The numbers that follow are not calculations or measurements: all are machine-learned estimates of what the specified method would give. Some random noise has been added.

The ML-hybrid DFT (HSE06) complex binding energy for neutral pair from neutral constituents (positive means attraction) for a pair made of a Pd-on-Zr substitution and a C interstitial defect in monoclinic ZrO2 (P2_1/c) is 3.3 eV.
The pair binding energy that ML-hybrid DFT (HSE06) assigns to a pair of adjacent defects in MoS2 monolayer comprising Bi substituting for S and Si at a site normally held by Mo (remark: all defects neutral) is 1.72 eV.
For a Na-for-Sr substitution paired with a C interstitial defect in antiferrodistortive strontium titanium oxide, the ML-hybrid DFT (HSE06) Eb for neutral pair from neutral constituents (energy released on pairing) is about 1.91 eV.
The ML-hybrid DFT (HSE06) data give the association energy (positive if bound) for neutral defects for N on O's site next to interstitial Pt in ZrSiO4 (I41/amd) as 5.08 eV.
The ML-hybrid DFT (HSE06) binding energy E_b for neutral pair from neutral constituents (positive if bound) for the phosphorus-scandium pair (P(Hf)–Scᵢ) in HfO₂ (Pca2₁) is 3.84 eV.
The entry for substitutional Mg on the In site adjacent to substitutional N on the O site in cubic In2O3 records the ML-hybrid DFT (HSE06) pairing energy for neutral defects (positive if bound) as about 0.5 eV.
Based on ML-hybrid DFT (HSE06), the binding energy of the complex (neutral pair from neutral constituents, positive = bound) for the Ga(W)–C(Se) center in 2H-tungsten diselenide is estimated at 0.98 eV.
With ML-hybrid DFT (HSE06), the binding energy (neutral defects, positive if bound) for the Al–Fe complex (Al<sub>i</sub>–Fe<sub>i</sub>) in β-Si<sub>3</sub>N<sub>4</sub> is 1.8 eV.
ML-hybrid DFT (HSE06) | a pair made of Ag substituting for Mg and Bi substituting for O in cubic magnesia (#225) | E_bind (positive if bound) for neutral defects | 1.1 eV
ML-hybrid DFT (HSE06) predicts the binding energy of the complex (energy cost of separating the pair) for neutral pair from neutral constituents for an interstitial W atom adjacent to a Ta atom occupying an Al lattice site (W_i–Ta_Al) in alpha-Al2O3 (R-3c) to be 1.6 eV.
ML-hybrid DFT (HSE06) binding energy for substitutional Ag on the Te site and one Na atom in place of a host Te atom on neighbouring sites in MoTe2 monolayer (remark: all defects neutral): 0.90 eV.
